SmNi(OH)4·H2O in No. 2
functional: ML-HSE06 hybrid DFT
remark: 4f levels left out
predicted band gap: 4.5 eV

B2 Be1 O4 in No. 11
functional: ML-HSE06 hybrid DFT
predicted band gap: 9.4 eV

ordered K6MgSe0.5S3.5 in No. 70
functional: ML-G0W0 with spin-orbit coupling
predicted band gap: 3.9 eV

C11H10O4 in No. 2
functional: ML-HSE06 hybrid DFT
predicted band gap: 3.5 eV

Li2ScZnSnSb in R3m
functional: ML-HSE06 hybrid DFT
predicted band gap: 0.2 eV

Bi4 O16 Tb1 W3 in No. 98
functional: ML-HSE06 hybrid DFT
remark: 4f levels left out
predicted band gap: 0.0 eV

ordered Ba0.5Sr0.5Li2ZrF8 in No. 47
functional: ML-HSE06 hybrid DFT
predicted band gap: 8.6 eV

Hf1 Ni3 O5 in No. 143
functional: ML-HSE06 hybrid DFT
predicted band gap: 4.5 eV